Q: What does ML-r2SCAN+rVV10 with HSE06 band edges give for I4mm BaSrTi2O6(110) [perovskite (100)] on F-43m InAs(110)?
A: The VBO (BaSrTi2O6 − InAs) is -2.47 eV.

Q: What does ML-r2SCAN+rVV10 with HSE06 band edges give for Fm-3m CsF(100) on Pm-3m KHgF3(100)?
A: The VBO (CsF − KHgF3) is -1.78 eV.

Task: estimate the ML-r2SCAN+rVV10 with HSE06 band edges result for a LaVO4(010) [P21/c]/Ba2ZnN2(101) [I4/mmm] stack.
Answer: VBO (LaVO4 − Ba2ZnN2) -4.28 eV

Task: estimate the ML-r2SCAN+rVV10 with HSE06 band edges result for P63mc ZnO(0001)A on Pbam Bi2Al4O9(010).
Answer: VBO (ZnO − Bi2Al4O9) 0.08 eV

Q: What does ML-r2SCAN+rVV10 with HSE06 band edges give for a CuRhO2(10-14) [R-3m]/CaCl2(100) [Pnnm] stack?
A: The VBO (CuRhO2 − CaCl2) is 1.87 eV.

Task: estimate the ML-r2SCAN+rVV10 with HSE06 band edges result for a GaSb(110) [F-43m]/Ge(110) [Fd-3m] stack, lattice match 2.
Answer: VBO (GaSb − Ge) -0.22 eV

Task: estimate the ML-r2SCAN+rVV10 with HSE06 band edges result for a MgS(100) [Fm-3m]/InP(111)B [F-43m] stack.
Answer: VBO (MgS − InP) -1.37 eV

Q: What does ML-r2SCAN+rVV10 with HSE06 band edges give for an As2Te3(001) [C2/m]/GaAs(110) [F-43m] stack?
A: The VBO (As2Te3 − GaAs) is 0.05 eV.

Task: estimate the ML-r2SCAN+rVV10 with HSE06 band edges result for a Rb2S(111) [Fm-3m]/BaZnO2(0001) [P3121] stack.
Answer: VBO (Rb2S − BaZnO2) 0.49 eV

Task: estimate the ML-r2SCAN+rVV10 with HSE06 band edges result for a ZnTe(110) [F-43m]/BAs(110) [F-43m] stack.
Answer: VBO (ZnTe − BAs) -0.60 eV

Task: estimate the ML-r2SCAN+rVV10 with HSE06 band edges result for a HfS2(0001) [P-3m1]/Ge(111) [Fd-3m] stack, lattice match 2.
Answer: VBO (HfS2 − Ge) -1.24 eV

Task: estimate the ML-r2SCAN+rVV10 with HSE06 band edges result for a Zn3P2(101) [P42/nmc]/GeS2(001) [P21/c] stack.
Answer: VBO (Zn3P2 − GeS2) 2.54 eV

Q: What does ML-r2SCAN+rVV10 with HSE06 band edges give for a CdP2(100) [Pna21]/Se(10-10) [P3121] stack?
A: The VBO (CdP2 − Se) is 0.19 eV.

Task: estimate the ML-r2SCAN+rVV10 with HSE06 band edges result for a PrOCl(001) [P4/nmm]/La2O3(0001) [P-3m1] stack (remark: 4f levels left out).
Answer: VBO (PrOCl − La2O3) -1.29 eV

Task: estimate the ML-r2SCAN+rVV10 with HSE06 band edges result for Fm-3m MgS(100) on P21/c Ca3WO6(001).
Answer: VBO (MgS − Ca3WO6) 1.82 eV

Q: What does ML-r2SCAN+rVV10 with HSE06 band edges give for a Sr3BiN(110) [Pm-3m]/Cu2HgGeS4(110) [I-42m] stack?
A: The VBO (Sr3BiN − Cu2HgGeS4) is 0.69 eV.